Surrogate-model predictions

monoclinic hafnium oxide (space group #14), diffusion of interstitial Si, charge state -2 / surrogate DFT-r2SCAN / migration barrier: 1.96 eV
IGZO (space group #10), Li–Cr complex (Liᵢ–Crᵢ), ordered mixed crystal / ML-estimated DFT-HSE06 (remark: shallow levels aren't counted) / transition level above valence band (+2/+1): 2.35 eV